CuMoTeO6 (C2/c); ML-PBEsol+U; static dielectric constant: 21.9
Ta4N6O25 (P6_3/mmc); ML-DFT (r2SCAN); static dielectric constant: 8.1
BaY2CuO5 (Pnma); ML-r2SCAN and HSE06; static dielectric constant: 18.1
Ca3Hf3Co2AsO14 (I4mm); ML-r2SCAN+U and HSE06; static dielectric constant: 21.4
Ac2Mg4TaVN8 (P1); ML-DFT (r2SCAN); static dielectric constant: 17.0
BaLa2NiO5 (P4/mbm); ML-DFT (r2SCAN); static dielectric constant: 31.9
SrCaTeSe (Pmmn); ML-r2SCAN and r2SCAN+rVV10; static dielectric constant: 10.9
WSi2O6 (C2/c); ML-r2SCAN+U and HSE06; static dielectric constant: 7.4
indium oxyhydroxide (Cmc2_1); ML-r2SCAN and r2SCAN+rVV10; static dielectric constant: 9.0
BNO4 (P212121); ML-hybrid DFT (HSE06); static dielectric constant: 3.75
BeAl2Se4 (I-4); ML-r2SCAN and r2SCAN+rVV10; static dielectric constant: 8.0
LuMg2Cu2As2O10 (P2_1/c); ML-r2SCAN and HSE06; static dielectric constant: 9.8
CsLi2Bi (Pmmn); ML-r2SCAN and r2SCAN+rVV10; static dielectric constant: 11.3
Tl2FrLuF6 (P21/c); ML-hybrid DFT (HSE06); static dielectric constant: 14.9
C12H16MgN2O8 (Imm2); ML-r2SCAN+rVV10 and HSE06; static dielectric constant: 3.97
HoPtF7 (P2_1/c); ML-r2SCAN and HSE06; static dielectric constant: 5.81